Values estimated by a neural network for materials that may not exist (not simulated directly):

[ML-HSE06] RbNi3Te10 (C222, #21): predicted bandgap energy = 0.00 eV